Approximate values from a learned model for materials that may not exist (not simulated directly):

ML-RPBE run on cubic Cu6YO8Br (331) [Fm-3m, cubic] finished: O adsorption energy (RPBE) = 2.44 eV